Approximate values from a learned model for known or invented materials (not simulated directly).

Q: What does ML-r²SCAN with HSE06 band edges give for LaSe on top of 6H-SiC (0001) (remark: this method failed a lab check)?
A: The n-type SBH is 0.72 eV.

Q: What does ML-r²SCAN with HSE06 band edges give for CaSi on top of AlP (110) (remark: this method failed a lab check)?
A: The n-type SBH is 0.57 eV.

Task: estimate the ML-r²SCAN with HSE06 band edges result for AuSn on AlN(0001) (remark: this method failed a lab check).
Answer: n-type SBH 2.34 eV

Q: What does ML-r²SCAN with HSE06 band edges give for Pd$_{3}$Pb on top of GaN (0001) (remark: this method failed a lab check)?
A: The n-type SBH is 1.10 eV.

Task: estimate the ML-r²SCAN with HSE06 band edges result for VIr$_{3}$ on top of GaP (100) (remark: this method failed a lab check).
Answer: n-type SBH 1.11 eV

Q: What does ML-r²SCAN with HSE06 band edges give for AuGa$_{2}$ on top of AlGaN$_{2}$ (10$\bar{1}$0) (remark: this method failed a lab check)?
A: The n-type SBH is 1.83 eV.

Task: estimate the ML-r²SCAN with HSE06 band edges result for NbSn$_{2}$ on top of diamond (110) (remark: this method failed a lab check).
Answer: n-type SBH 4.27 eV

Q: What does ML-r²SCAN with HSE06 band edges give for Mo3Ga on GaSb(001) (remark: this method failed a lab check)?
A: The n-type SBH is 0.45 eV.

Task: estimate the ML-r²SCAN with HSE06 band edges result for PtSn on top of α-Ga$_{2}$O$_{3}$ (11$\bar{2}$0) (remark: this method failed a lab check).
Answer: n-type SBH 0.91 eV

Task: estimate the ML-r²SCAN with HSE06 band edges result for ZrAl$_{3}$ on top of AlN (10$\bar{1}$0) (remark: this method failed a lab check).
Answer: n-type SBH 2.43 eV

Task: estimate the ML-r²SCAN with HSE06 band edges result for OsO$_{2}$ on top of AlGaSb$_{2}$ (001) (remark: this method failed a lab check).
Answer: n-type SBH 0.65 eV

Task: estimate the ML-r²SCAN with HSE06 band edges result for TiZn$_{3}$ on top of Si (100), with segregated W (remark: this method failed a lab check).
Answer: n-type SBH 0.32 eV

Q: What does ML-r²SCAN with HSE06 band edges give for ReSi on top of β-Ga$_{2}$O$_{3}$ ($\bar{2}$01) (remark: this method failed a lab check)?
A: The n-type SBH is -0.14 eV.

Q: What does ML-r²SCAN with HSE06 band edges give for Fe3Si on Si(111), with segregated Er (remark: this method failed a lab check; 4f levels left out)?
A: The n-type SBH is 0.23 eV.

Task: estimate the ML-r²SCAN with HSE06 band edges result for Zr3Ga2 on 3C-SiC(001) (remark: this method failed a lab check).
Answer: n-type SBH 0.40 eV

Task: estimate the ML-r²SCAN with HSE06 band edges result for W$_{2}$B on top of ZnSe (001) (remark: this method failed a lab check).
Answer: n-type SBH 1.33 eV